Values estimated by a neural network for real and hypothetical materials (not calculations):

Zn2Fe2Ni3Sn4Pd2 (P1)
functional: ML-PBEsol
electron-phonon resistivity at 300 K: 37.3 micro-ohm cm

HfCoSc5 (P4/mmm)
functional: ML-r2SCAN
electron-phonon resistivity at 300 K: 103 micro-ohm cm

HfSn (P2_13)
functional: ML-PBEsol+SOC
electron-phonon resistivity at 300 K: 40.4 micro-ohm cm

Ca2PdMn4 (P-4m2)
functional: ML-r2SCAN
electron-phonon resistivity at 300 K: 67 micro-ohm cm

Dy2Rh2Pb (P4/mbm)
functional: ML-r2SCAN
electron-phonon resistivity at 300 K: 42.4 micro-ohm cm

Sc5Ti2Si2C2 (Cmmm)
functional: ML-r2SCAN
electron-phonon resistivity at 300 K: 77 micro-ohm cm

MoSi3 (I4/mmm)
functional: ML-r2SCAN
electron-phonon resistivity at 300 K: 22.1 micro-ohm cm

NbRuP (Pnma)
functional: ML-r2SCAN
electron-phonon resistivity at 300 K: 61 micro-ohm cm

BaNi5Sb2Ir2Pt2 (Cmm2)
functional: ML-r2SCAN
electron-phonon resistivity at 300 K: 55 micro-ohm cm

Cr9Ga7N2 (P-6m2)
functional: ML-PBEsol
electron-phonon resistivity at 300 K: 100 micro-ohm cm

Th2InFe2 (Cmcm)
functional: ML-r2SCAN
electron-phonon resistivity at 300 K: 79 micro-ohm cm

AgGa (I4_1/amd)
functional: ML-PBEsol+SOC
electron-phonon resistivity at 300 K: 11.1 micro-ohm cm

InNi2Sb4Te2Se4 (P4/nmm)
functional: ML-PBEsol+SOC
electron-phonon resistivity at 300 K: 63 micro-ohm cm

Nb2RhSc3 (P6_3/mmc)
functional: ML-r2SCAN
electron-phonon resistivity at 300 K: 88 micro-ohm cm

Nb10V6As2C11 (Fmmm)
functional: ML-PBEsol
electron-phonon resistivity at 300 K: 54 micro-ohm cm

KSrCu2Sb2 (P-3m1)
functional: ML-r2SCAN
electron-phonon resistivity at 300 K: 18.7 micro-ohm cm

BiAgSe (P2_13)
functional: ML-r2SCAN
electron-phonon resistivity at 300 K: 79 micro-ohm cm

La6RuS5 (C2/m)
functional: ML-r2SCAN
electron-phonon resistivity at 300 K: 102 micro-ohm cm

Ba3SrIn16Co4 (I4mm)
functional: ML-r2SCAN
electron-phonon resistivity at 300 K: 62 micro-ohm cm

Ta3Au2C2 (P-3m1)
functional: ML-r2SCAN
electron-phonon resistivity at 300 K: 23.8 micro-ohm cm

Zr4GaB2 (Cmcm)
functional: ML-r2SCAN
electron-phonon resistivity at 300 K: 54 micro-ohm cm

Ir2RuSi2 (C2/m)
functional: ML-r2SCAN
electron-phonon resistivity at 300 K: 25.0 micro-ohm cm

Nb5Cu7Ni40B15 (Pbam)
functional: ML-r2SCAN
electron-phonon resistivity at 300 K: 47 micro-ohm cm

BaCa3Zn4 (P4/mmm)
functional: ML-r2SCAN
electron-phonon resistivity at 300 K: 27.4 micro-ohm cm

TbCo2B2 (I4/mmm)
functional: ML-r2SCAN
electron-phonon resistivity at 300 K: 13.0 micro-ohm cm

Sc2Mg (Pnnm)
functional: ML-PBEsol
electron-phonon resistivity at 300 K: 65 micro-ohm cm

Ir4Si5 (P2_1/m)
functional: ML-r2SCAN
electron-phonon resistivity at 300 K: 29.4 micro-ohm cm

Sc3Bi2Se (P-3m1)
functional: ML-r2SCAN
electron-phonon resistivity at 300 K: 41.0 micro-ohm cm

Ta3ZnC2 (P63/mmc)
functional: ML-PBEsol
electron-phonon resistivity at 300 K: 42.9 micro-ohm cm

La3Sc3Se4N2 (C2/c)
functional: ML-r2SCAN
electron-phonon resistivity at 300 K: 81 micro-ohm cm

Y2Ni3Ir (R-3m)
functional: ML-r2SCAN
electron-phonon resistivity at 300 K: 33.9 micro-ohm cm

PtSbAs (P2_13)
functional: ML-PBEsol+SOC
electron-phonon resistivity at 300 K: 34.5 micro-ohm cm